Learned estimates of DFT results for known or invented materials (not first-principles results)

The (011) surface of SiCl2F2 (Fdd2) was studied in ML-r2SCAN+rVV10, where its surface energy per unit area equals 0.09 J m⁻².

Within an ML model of a dielectric-dependent hybrid+SOC, the interface of NaNbO3 with Sr0.5Ba0.5TiO3 on LaAl0.75Lu0.25O3(001) (remark: this method failed a lab check) is found to have a valence band lineup (NaNbO3 measured from Ba0.5Sr0.5TiO3) of -0.43 eV.

Within ML-r2SCAN+rVV10, AlRhZrO5 (Pmm2) (remark: without LO-TO splitting) is found to have a highest optical phonon frequency at Γ of 777 cm^-1.

the interface of Hg0.0625Zn0.9375S0.4375Se0.5625 with Sn0.0625Ge0.9375 on In0.25Al0.75As(001) was studied in ML-HSE06+SOC (remark: this method failed a lab check), where its valence band lineup (Hg0.0625Zn0.9375S0.4375Se0.5625 measured from Ge0.9375Sn0.0625) equals -1.53 eV.

Within ML-r2SCAN meta-GGA, PtGa2Te2 (R-3m) is found to have a K_0 of 27.2 GPa.

AlSbO4 (I41md) was studied in ML-r2SCAN meta-GGA, where its high-frequency dielectric constant ε_∞ (r2SCAN) equals 3.71.

Within ML-r2SCAN meta-GGA, Sr5Ga4Si3As6O32 (C2/m) is found to have a ΔE_f of -2.29 eV/atom.

Within ML-r2SCAN+rVV10, P63/mmc Tm(0001) on Fm-3m ThP(100) (remark: this method failed a lab check) is found to have a work of interfacial separation of 2.11 J m⁻².